Estimates for ideal, clean interfaces

orthorhombic NbB(010) with a hexagonal YCu5(10-10) overlayer / surrogate r2SCAN+rVV10 / work of separation 3.89 J/m²